Surrogate-model predictions

estimated HSE06 run on 3C-SiC, Al_C-Ge_Si pair finished: energy released by the reaction Al_C(0) + Ge_Si(0) → Al_C–Ge_Si(0) = 0.13 eV
ML-estimated HSE06 run on bixbyite In2O3, Ti on In's site next to Ti on In's site finished: binding energy (positive if they attract) (Fermi level at mid-gap) = -0.25 eV